Q: What does ML-r2SCAN give for a KBaTa8AgC5Se8(01-18) slab (R3m)?
A: The H adsorption energy (r2SCAN) is -0.3 eV.

Q: What does ML-r2SCAN give for Pd in Al at 500 K?
A: The segregation free energy at grain boundaries (ΔF_seg) is -0.4 eV.

Q: What does ML-r²SCAN, quasi-harmonic to first order give for Zn2Re2PAuN8 (P-1)?
A: The r2SCAN-calculated average linear thermal expansivity at T = 300 K is 3 ppm/K.

Q: What does ML-r²SCAN+rVV10 give for Ba(110) in contact with Sr-terminated SrZrO3(010) (orthorhombic perovskite type) (remark: this method failed a lab check)?
A: The interface separation energy is 0.9 J/m2.

Task: estimate the ML-HSE06 + spin-orbit coupling result for the In0.375Ga0.625As/In0.625Al0.375As heterojunction on In0.25Al0.75As(001) (remark: this method failed a lab check).
Answer: ΔEc (In0.625Al0.375As relative to In0.375Ga0.625As) 0.3 eV

Q: What does ML-r2SCAN give for PdPtGe2 (Pmc2_1)?
A: The unscreened plasma frequency is 4.6 eV.

Q: What does ML-r2SCAN give for Rb3K2AuO6 (C2/m)?
A: The formation energy from the elements is -1.0 eV atom⁻¹.

Task: estimate the ML-r2SCAN result for KCaPbF7 (I4/mmm).
Answer: optical permittivity ε_opt 2.2

Task: estimate the ML-r²SCAN+rVV10 result for CsGdZnSe3 (Cmcm).
Answer: electron effective mass 1.9 m₀

Q: What does ML-r2SCAN give for Ba2CaAlSi2 (Ibam)?
A: The average linear thermal expansivity at T = 300 K is 15 ppm/K.

Q: What does ML-r2SCAN give for ScGaAl2S6 (C2/c)?
A: The electron effective mass is 0.9 m₀.

Task: estimate the ML-r²SCAN+rVV10 result for Ti(0001) in contact with SiO2(0001) (quartz structure) (remark: this method failed a lab check).
Answer: interface separation energy 0.6 J/m2

Q: What does ML-r²SCAN+rVV10 with HSE06 band edges give for cubic CaS(100) contacted by tetragonal IrO2(100) (remark: this method failed a lab check)?
A: The Schottky barrier Φn is 2.0 eV.

Q: What does ML-r²SCAN+U give for PbCu(SO4)2 (C2/m)?
A: The estimated energy gap is 2.1 eV.

Q: What does an ML model of a dielectric-dependent hybrid + spin-orbit coupling give for the SrHf0.25Ge0.75O3/CaSnO3 heterojunction on KNbO3(001) (remark: this method failed a lab check)?
A: The ΔEv (SrHf0.25Ge0.75O3 relative to CaSnO3) is 0.8 eV.

Q: What does ML-r²SCAN+U and HSE06 give for CsVOF3 (Pbam)?
A: The ε(0) is 6.5.

Q: What does ML-r²SCAN+rVV10 give for the (01-15) surface of Ba8S3 (R-3m)?
A: The vacuum work function is 2.3 eV.

Q: What does ML-r2SCAN give for Ni8Rh3 (R-3m)?
A: The resistivity ρ at 300 K is 6 micro-ohm cm.

Task: estimate the ML-r²SCAN with hybrid band edges result for 4H-SiC with an a-Hf0.8Y0.2O1.16N0.5 overlayer (remark: a learned potential made the glass; this method failed a lab check).
Answer: ΔEc (Hf0.8Y0.2O1.16N0.5 relative to 4H-SiC) 0.1 eV

Task: estimate the ML-r2SCAN result for TlLuW2O8 (P2/c) (at a temperature of 300 K).
Answer: phonon thermal conductivity of the isotopically pure crystal 1.3 W/m·K

Task: estimate the ML-r2SCAN result for Mg and Ru on each other's sites in Y3MgIr3Ru3 (I4mm) (charge: 0).
Answer: formation energy of a close antisite pair 0.4 eV

Q: What does ML-r2SCAN give for the V_P^{0} defect in ordered MgSnAs1.5P0.5 (C2) (P-rich chemical potentials)?
A: The defect formation energy is 2.3 eV.

Task: estimate the ML-r²SCAN+rVV10 result for a SrCu2In2(112) slab (P4/nmm).
Answer: vacuum work function 3.7 eV

Q: What does ML-r2SCAN give for a Ba2CaTeO6(10-11) slab (R-3m)?
A: The surface energy σ is 1.1 J/m2.

Q: What does ML-r²SCAN+rVV10 with HSE06 band edges give for monolayer arsenene contacted by Ru(10-11) (remark: this method failed a lab check)?
A: The Schottky barrier Φn is 0.9 eV.

Q: What does ML-r²SCAN with hybrid band edges give for Ga2AsSb with an a-Ta0.7Sc0.3O2.2 overlayer (remark: a learned potential made the glass; this method failed a lab check)?
A: The ΔEc (Ta0.7Sc0.3O2.2 relative to Ga2AsSb) is 1.9 eV.

Q: What does ML-r2SCAN give for the a-SiO2/a-HfO2 interface with NbO_x interlayer (Nb dose 3.6×10¹⁴ cm⁻²) (remark: a learned potential made the glass; this method failed a lab check; the HfO2 is largely crystalline)?
A: The gate threshold voltage shift is -0.24 V.

Q: What does ML-r2SCAN give for K2Bi2(SO3)Cl4 (P2_1/m)?
A: The electron effective mass is 1.4 m₀.

Q: What does an ML model of a learned potential give for a-S37As34Al20Ge9?
A: The volumetric mass density is 3.3 g/cm³.

Q: What does ML-r2SCAN give for MnSc4O8 (C2/m) (remark: without LO-TO splitting)?
A: The top zone-centre optical mode is 708 cm⁻¹.

Task: estimate the ML-r²SCAN+rVV10 with HSE06 band edges result for P-3m1 ZrSe2(0001) on F-43m CuI(100), fit 2.
Answer: ΔEv (ZrSe2 relative to CuI) -0.3 eV

Task: estimate the ML-HSE06 + spin-orbit coupling result for the Al0.4375Ga0.5625Sb/GaAs0.0625Sb0.9375 heterojunction on InAs(001) (remark: this method failed a lab check).
Answer: ΔEv (Al0.4375Ga0.5625Sb relative to GaAs0.0625Sb0.9375) -0.2 eV